Rough figures, taken from calculations and perturbed at random

monoclinic HfO2 (P21/c), V_O defect in the first coordination shell of the Y_Hf substitutional defect by approximate HSE06 (remark: at or just beyond a band edge in HSE06) → -2/-3 thermodynamic level (from VBM) 6.26 eV
α-Al2O3, N_O-V_O complex by approximate HSE06 → transition level above valence band (0/-1) 4.98 eV
HfZrO4 (Pc), Mg on Hf's site next to Mg on Hf's site, an ordered alloy by approximate HSE06 (remark: the host may rearrange around Mg_Hf–Mg_Hf(0); the host may rearrange around Mg_Hf(0)) → charge-neutral pair binding energy 1.98 eV
β-Ga2O3 (C2/m), C on the O sublattice in the first coordination shell of an interstitial Ga atom by approximate HSE06 → binding energy (positive if they attract) (between neutral defects) 3.04 eV